Learned estimates of DFT results for known or invented materials (not first-principles results):

ML-DFT-r2SCAN run on NbPt3Zr2 (space group P-3m1, no. 164) finished: daylight through a 10 nm film = 26.6 %
ML-DFT-r2SCAN run on V2YCoIr2Al2 (space group P-4m2) finished: reflectance (dip in reflectance) = 47.8 %
ML-DFT-r2SCAN run on BiMgO(SbO4) (space group P-1, no. 2) finished: electron Frohlich coupling = 2.51
ML-DFT-r2SCAN run on NiAlBi (space group F-43m, no. 216) finished: reflectance (650 nm) = 52.6 %
ML-r2SCAN+rVV10 run on SnTh2S6 (space group C2/m, no. 12) finished: distance to the next conduction band = 1.62 eV
ML-DFT-HSE06 run on NaLiBe2F6 (space group C2/c, no. 15) finished: estimated least direct gap with spin-orbit coupling = 9.07 eV
ML-DFT-r2SCAN run on LaNi2BiF10 (space group Fmmm, no. 69) finished: hole mass (along c) = 8.3 m_e
ML-DFT-r2SCAN run on Li3Zr4Sc4Al4Pt (space group R-3, no. 148) finished: reflectance (dip in reflectance) = 47.2 %
ML-r2SCAN+rVV10 and r2SCAN run on Rb3AsSe4 (space group Pnma, no. 62) finished: strongest infrared line = 272 cm-1
ML-r2SCAN+rVV10 run on P4/nmm HfSiS(001) on I-4 Cu2ZnSnS4(100) finished: shortest distance across = 2.79 Å
ML-DFT-r2SCAN run on Mg5Pt6Sn (space group P-62c, no. 190) finished: interband ε2 (1.25 eV) = 25.9
ML-r2SCANh, of the electrons alone, at long wavelengths run on MoH2O4 (space group P-3m1, no. 164) finished: refractive index = 1.72